Calculated results with some random noise added

Calculations on a Mg atom occupying a Zn site next to a F atom at an interstitial site in crystalline InGaZnO4, with Ga and Zn ordered in rows with approximate HSE06 (remark: Mg_Zn–F_i(+1) can rearrange into a lower defect; Mg_Zn–F_i can rearrange into a lower defect; the host may rearrange around Mg_Zn–F_i(+1); F_i(+1) can rearrange into a lower defect; F_i can rearrange into a lower defect) yield an association energy for Mg_Zn(0) + F_i(+1) → Mg_Zn–F_i(+1) of -0.11 eV. Calculations on a nearest-neighbor pair of a vacancy on the indium site and oxygen at a phosphorus site in zinc-blende InP (space group F-43m) with approximate HSE06 (remark: O_P–v_In can rearrange into a lower defect) yield a transition level above valence band (-1/-2) of 0.89 eV. With approximate HSE06, we obtain for Sb(i) [+3] in SiC (4H) a rate-limiting migration barrier (within the (0 0 1) plane) of 4.37 eV. With approximate r2SCAN, we obtain for substitutional Be on the Ca sublattice diffusing with a Ca vacancy in the -2 charge state in fluorite CaF2 a migration barrier (in all three dimensions) of 1.89 eV. Calculations on a complex of a C_S substitution and substitutional O on the S sublattice in bulk 2H-WS2 with approximate HSE06 (remark: C_S–O_S(-1) has its parts in two layers) yield a -1/-2 level, VBM-referenced of 1.57 eV. With approximate HSE06, we obtain for nitrogen substituting for oxygen next to an antimony atom occupying a tin site in rutile SnO2 (space group P42/mnm) (remark: N_O–Sb_Sn(+6) may not be converged; the host may rearrange around N_O–Sb_Sn(+6); N_O(+5) can rearrange into a lower defect; N_O(+5) may not be converged; the host may rearrange around N_O(+5)) a binding energy of the complex formed via N_O(+5) + Sb_Sn(+1) → N_O–Sb_Sn(+6) of -0.45 eV. Calculations on Ge on the Y sublattice as a nearest neighbour of an extra H atom between lattice sites in bixbyite Y2O3 with approximate HSE06 yield a transition level above valence band (0/-2) of 4.21 eV. Calculations on substitutional F on the O site and the F_O substitutional defect side by side in HfSiO4 (space group I41/amd) with approximate HSE06 (remark: some electrons of F_O–F_O(-4) may be the host's own; the host may rearrange around F_O(-1)) yield a fixed-charge binding energy (q = -4) of 0.5 eV. With approximate HSE06, we obtain for the As_N-N_i complex in hexagonal GaN (remark: As_N–N_i(-1) is lower with its parts further apart) a binding energy (positive if they attract) (As_N(0) + N_i(-1) → As_N–N_i(-1)) of -0.21 eV. With approximate r2SCAN, we obtain for S migration by the vacancy mechanism in GaP (space group F-43m) (zinc-blende, on P's site, paired with a vacancy of P, charge -2) a rate-limiting migration barrier (in all three dimensions) of 2.72 eV. With approximate r2SCAN, we obtain for interstitial Ti atoms, q = +2 in GaAs (zinc-blende, unpaired electrons: 2) a diffusion barrier (in all three dimensions) of 1.86 eV. Calculations on the first-neighbour pair formed by a vacancy left by a missing O atom and the F-on-O substitution in HfZrO4 (space group Pc) (an ordered alloy) with approximate HSE06 yield a binding energy (positive if they attract) (F_O(+1) + v_O(+1) → F_O–v_O(+2)) of 0.01 eV. With approximate HSE06, we obtain for a V_O vacancy next to a H_i interstitial in α-quartz SiO2 (space group P3221) a binding energy (positive if they attract) (v_O(0) + H_i(+1) → v_O–H_i(+1)) of 0.3 eV. Calculations on the Hf_Zr-Ti_Zr pair in monoclinic ZrO2 with approximate HSE06 yield a fixed-charge binding energy for Hf_Zr(0) + Ti_Zr(0) → Hf_Zr–Ti_Zr(0) of -0.21 eV. Calculations on Zr hopping via vacancies in Al2O3 (space group R-3c) (corundum, on Al's site, paired with a vacancy of Al, charge -2) with approximate HSE06 yield a diffusion barrier (in all three dimensions) of 2.65 eV. Calculations on the Fe-on-Ga substitution with Ge at a site normally held by Ga as its nearest neighbour in beta-Ga2O3 with approximate HSE06 yield an energy released by the reaction Fe_Ga(-1) + Ge_Ga(+1) → Fe_Ga–Ge_Ga(0) of 0.57 eV. With approximate HSE06, we obtain for a Co_i interstitial beside Al on the Si site in diamond cubic Si (space group Fd-3m) a binding energy of the 0 complex of 0.84 eV. Calculations on Hf on Al's site next to N on O's site in rhombohedral perovskite LaAlO3 with approximate HSE06 yield a neutral complex dissociation energy of 4.52 eV. Calculations on the Si_Hf-F_i pair in monoclinic HfO2 with approximate HSE06 (remark: the host may rearrange around Si_Hf–F_i(0); Si_Hf–F_i can rearrange into a lower defect; the host may rearrange around F_i(0); F_i can rearrange into a lower defect) yield a binding energy of the 0 complex of 0.76 eV. With approximate r2SCAN, we obtain for Cu on Ta moving with a neighbouring V_Ta in TaC (space group Fm-3m) (rock-salt) a migration barrier (in all three dimensions) of 4.21 eV. Calculations on the Co interstitial in the 0 charge state in zinc-blende BAs (unpaired electrons: 1) with approximate HSE06 yield a migration barrier (in all three dimensions) of 1.29 eV. With approximate HSE06, we obtain for the Be_Al substitutional defect directly beside Zr on the Al sublattice in wurtzite AlN (space group P63mc) a reaction energy gain for Be_Al(0) + Zr_Al(+1) → Be_Al–Zr_Al(+1) of 0.47 eV. Calculations on substitutional Al on the La sublattice next to a H_i interstitial in hexagonal La2O3 (space group P-3m1) with approximate HSE06 yield a +1/-1 ionization level above the VBM of 3.63 eV. Calculations on a complex of In on the Zn site and In on the Zn site in wurtzite ZnO (space group P63mc) with approximate HSE06 yield a binding energy with pair and constituents neutral of 0.03 eV.